Estimates for ideal, clean interfaces

According to surrogate r2SCAN+rVV10, P4/mmm NbIr(100) on P63/mcm Ti5Si3(10-11) has an ideal work of separation (W_sep) of 5.27 J/m2.
At the surrogate r2SCAN+rVV10 level, the orthorhombic SrCO3(101)/ferroelectric orthorhombic HfO2(100) interface shows an ideal work of separation (W_sep) of 1.2 J/m2.
At the surrogate r2SCAN+rVV10 level, the monoclinic Pt3Si(110)/rhombohedral MgPSe3(0001) interface (remark: this method failed a lab check: work of separation) shows an ideal work of separation (W_sep) of 0.72 J/m2.
According to surrogate r2SCAN+rVV10, the orthorhombic TiSi(210)/rhombohedral B(01-12) interface (remark: this method failed a lab check: work of separation) has an ideal work of separation (W_sep) of 3.43 J/m2.